GaFePr2O6 in #155; ML-HSE06; formation energy: -2.7 eV/atom
1L ZrS2 supported on TiS2; ML-r2SCAN+rVV10 with HSE06 band edges (remark: this method failed a lab check); electron barrier: 0.9 eV
Na4U3VN8 in C2; ML-r2SCAN; hole mass: 13 m_e
Ga7InAl24P32 in #4, Ga_Al, at the chemical potential limit most favorable to the defect; ML-r2SCAN with HSE06 band edges (remark: further charges may be stable); formation energy with Fermi level in mid gap: -0.1 eV
amorphous Ho0.9Hf0.1O1.55 on GaN; ML-r2SCAN with hybrid band edges (remark: a learned potential made the glass; this method failed a lab check; 4f levels left out); electron barrier: 1.4 eV
Rh2AuGa in P4/mmm; ML-r2SCAN; plasma frequency: 5.5 eV
amorphous B35Al32Y19Zr14 oxide; ML-r2SCAN+rVV10 (remark: a learned potential made the glass); Young's modulus: 104 GPa
crystalline Mo3ZrC4–Al2O3 interface; ML-r2SCAN (remark: a learned potential made the glass); unrelaxed work of separation: 1.2 J/m²
ZnRh4Fe4 in #139; ML-r2SCAN; plasma frequency: 4.6 eV
Tm4SbS3 in #139, neutral V_S, μ_S at the S-rich limit; ML-r2SCAN; formation energy: 4.5 eV
Tl5Au2Tc in #174; ML-r2SCAN; estimated band gap: 0.0 eV
Sr3La2P4Se16 in #14; ML-HSE06; estimated band gap: 2.3 eV
ErNi2As2 in P4/nmm; ML-r2SCAN; formation energy: -0.8 eV/atom
PbBe2GeAs4 in #82; ML-PBEsol; shear modulus: 43 GPa
BC2As in #122, (101) surface, from the bulk band edges; ML-HSE06; ionization potential: 6.2 eV
ZrF4 in P21/c, F vacancy, in the growth that favours it most; ML-r2SCAN with HSE06 band edges (remark: further charges may be stable); formation energy with Fermi level in mid gap: -2.4 eV
Fe2Ta2O7 in Pm; ML-HSE06, on the structure from r2SCAN+U; electronic permittivity: 4.7
NpRh3Ag2 in P-3m1; ML-r2SCAN; formation energy: -0.2 eV/atom
1L PbI2 supported on Sb(0001); ML-r2SCAN+rVV10 with HSE06 band edges (remark: this method failed a lab check); electron barrier: 0.1 eV
Au9Pt2Fe4Ga9 in #123; ML-r2SCAN; plasma frequency: 4.1 eV
TbCsS2 in #194; ML-HSE06 (remark: 4f levels left out); estimated band gap: 3.1 eV
aluminum trifluoride (AlF3) in #167, Ta_Al; ML-HSE06 (remark: further charges may be stable); transition level above valence band (0/-1): 9.1 eV
BiSr2Rb3O6 in #12; ML-HSE06; estimated band gap: 3.0 eV
Bi3SiC2 in P63/mmc; ML-PBEsol; estimated band gap: 0.0 eV
SrV3Ge2 in R-3m; ML-r2SCAN; formation energy: -0.3 eV/atom
crystalline ZrIrN2–HfO2 interface; ML-r2SCAN (remark: a learned potential made the glass); unrelaxed work of separation: 2.0 J/m²
HgTiCo2 in #225, (100) surface; ML-r2SCAN; work function: 4.2 eV
ZnAl2S4 in Fd-3m, interstitial H, in the growth that favours it most; ML-r2SCAN with HSE06 band edges (remark: further charges may be stable); formation energy with Fermi level in mid gap: 1.9 eV
PtSn(10-11) deposited on RuS2(100); ML-r2SCAN+rVV10 (remark: this method failed a lab check); work of separation: 1.8 J/m²
amorphous Al57La21Sr16Nb6 oxide; ML-r2SCAN+rVV10 (remark: a learned potential made the glass); Young's modulus: 91 GPa
SnMg30Se32 in #221, (210) surface; an ML model of the study of adsorption in HSE06+D4 (starting from r2SCAN's structures); adsorption energy of O by HSE06+D4: 0.9 eV
Ag(001) on a MgTiO3(10−14) substrate; ML-r2SCAN+rVV10 with HSE06 band edges; electron barrier: 1.1 eV